Approximate values: calculated results with some random noise added.

As for a substitutional Ga impurity paired with an interstitial Mn atom in diamond cubic elemental silicon (Fd-3m, No. 227), the binding energy (positive if they attract) (between neutral defects) with approximate HSE comes out at about 2.1 eV.
The binding energy (positive if they attract) (between neutral defects) that approximate HSE assigns to Si incorporated on the Ga sublattice paired with an As vacancy in zinc-blende gallium(III) arsenide (remark: Si_Ga–v_As can rearrange into a lower defect; v_As can rearrange into a lower defect) is about 1.2 eV.
Result for the Si0.5Ge0.5/Si(001) interface (remark: the alloy is an ordered stand-in), approximate r²SCAN level, valence band offset (Si0.5Ge0.5 less Si): about 0.3 eV.
For the migration barrier (in all three dimensions) for diffusion of Ni-site Ag via Ni vacancies in orthorhombic nickel monosilicide (Pnma, No. 62), the approximate r²SCAN value is about 2.9 eV.
For a system consisting of O migration by the interstitial mechanism in Si (Fd-3m, diamond-cubic, charge 0) (remark: At the highest saddle the closed shell isn't the lowest electronic state), the approximate r²SCAN migration barrier (in all three dimensions) is about 3.1 eV.
If you need the transition level below conduction band (+1/-1) for C on Si's site next to interstitial Cu in diamond cubic Si (Fd-3m) (remark: the host may rearrange around C_Si–Cu_i(-1)), approximate HSE gives 0.23 eV.
For 1L GeSe/TiS2, the approximate r2SCAN+rVV10 unrelaxed work of separation is 0.67 J/m².
For B incorporated on the Si sublattice paired with a N vacancy in sinoite (disilicon dinitride oxide) (remark: B_Si–v_N can rearrange into a lower defect; v_N(0) can rearrange into a lower defect; v_N can rearrange into a lower defect), the binding energy (positive if they attract) (between neutral defects) expected from approximate HSE is 5.4 eV.
Modelling F-43m AlAs(110) on P63mc InN(11-20) with approximate r2SCAN+rVV10, one finds that the work of separation is about 1.38 J/m².
If you need the binding energy (positive if they attract) (between neutral defects) for S incorporated on the O sublattice paired with the O self-interstitial in low quartz (silicon dioxide), approximate HSE gives about 2.74 eV.
We consider a GaSe/PtO2 van der Waals heterostructure, for which the approximate r2SCAN+rVV10 with HSE06 band edges electron barrier from the lower sheet into the upper is 1.45 eV.
The binding energy (positive if they attract) (between neutral defects) for Mg incorporated on the Hf sublattice paired with S incorporated on the O sublattice in monoclinic hafnium dioxide, according to approximate HSE, is about 3.25 eV.
Method: approximate r2SCAN+rVV10 with HSE06 band edges; property: valence offset (film less substrate); structure: a PbSe(110) (Fm-3m)/LaAlO3(11-20) (R-3c) heterostructure; value: 2.45 eV.
